This document contains no calculations or measurements, only machine-learned estimates of what each named method would give. Some random noise has been added.

In ML-HSE06, the binding energy (energy cost of separating the pair) for neutral defects associated with a defect pair of a silicon substitutional and an interstitial gold atom (Si(Ge)–Au(i)) in Ge is 0.3 eV.
For an interface holding B at a dose of 3.7e14 cm^-2 between Cu(111) and corundum-structured Al2O3(11-20) (remark: not checked against measurements), we find the ML-r2SCAN interfacial work of separation (both surfaces relaxed, impurity retained by the one that binds it more strongly) to be about 1.0 J m⁻².
Within the ML-HSE06 approximation, the association energy (neutral defects, > 0 is attractive) for Pd on Zn's site next to S on Te's site in ZnTe (F-43m) takes the value 0.4 eV.
We report the ML-HSE06 binding energy (positive if they attract) (between neutral defects) for the sodium interstitial paired with a lanthanum-on-silicon substitution in zinc-blende GeSi (chemically ordered alloy) as 2.2 eV.
Note that the ML-HSE06 association energy for neutral defects (energy released on pairing) for the Au(Si)–Ga(Si) complex in Si-I is about 0.7 eV.
In this work, the binding energy of the complex (neutral defects, positive if bound) for a Mn(Ge)-Hf(i) pair in zinc-blende GeSi (F-43m, ordered alloy structure) at the ML-HSE06 level is about 2.49 eV.
What does ML-r2SCAN give for the relaxed work of separation (cost per unit area of detaching the film, with the impurity on the more favourable face) of a layer of Sb(0001) on a substrate of corundum-structured Al2O3(0001) with 4.4e14 atoms/cm² of B sandwiched between them (remark: not checked against measurements)? 0.55 J m⁻².
The ML-r2SCAN value of the segregation energy (best interface site versus semiconductor bulk, negative values favour pile-up) for the Te_Ge substitutional defect placed at the Ru2Si-on-Ge(110) interface (remark: an idealized interface) is about -2.26 eV.
We consider a pair made of an yttrium-for-lanthanum substitution and the niobium interstitial in rhombohedral lanthanum aluminate, for which the ML-HSE06 pairing energy (positive = bound) for neutral defects is 2.20 eV.
The pair binding energy for neutral pair from neutral constituents (energy released on pairing) that ML-HSE06 assigns to Bi on O's site next to Ni on Hf's site in monoclinic HfO2 (P21/c) is about 5.4 eV.
Modelling Hf on In's site next to interstitial F in zinc-blende InP (F-43m) with ML-HSE06, one finds that the pairing energy (energy released on pairing) for neutral defects is 2.06 eV.
The value we adopt for the ML-r2SCAN segregation energy (minimum dopant energy over interface sites minus its energy within the semiconductor) of N on the Si sublattice at the buried interface of Zn (hcp)-covered Si(110) (remark: an idealized interface) is -1.5 eV.
For the centre in WS2 monolayer resulting from the capture of an adsorbed Cl atom by an empty W lattice site, the pair stabilization energy (energy saved by combining two neutral defects into a neutral complex) at the ML-HSE06 level of theory is -0.1 eV.
Note on interstitial Mo next to interstitial Zr in zinc-blende GaAs (F-43m): pair binding energy (energy cost of separating the pair) for neutral pair from neutral constituents with ML-HSE06 is about 1.1 eV.
ML-r2SCAN puts the interfacial segregation energy (energy at the preferred interface site, taking the semiconductor interior as zero) for interstitial S at the interface that Si(110) forms with Ti (hcp) (remark: an idealized interface) at -2.67 eV.
The relaxed work of separation (impurity left on the energetically preferred surface) that ML-r2SCAN+rVV10 assigns to the CuPd(110)-on-WO3(010) interface carrying a sheet density of 7.2e14 Ti atoms per cm² (remark: this method failed a lab check: a work of adhesion's change between two substrates) is 2.63 J m⁻².
The value we adopt for the ML-r2SCAN segregation energy (minimum dopant energy over interface sites minus its energy within the semiconductor) of an interface between Re and SiGe(001) containing a single P atom replacing Si (remark: an idealized interface) is -1.14 eV.
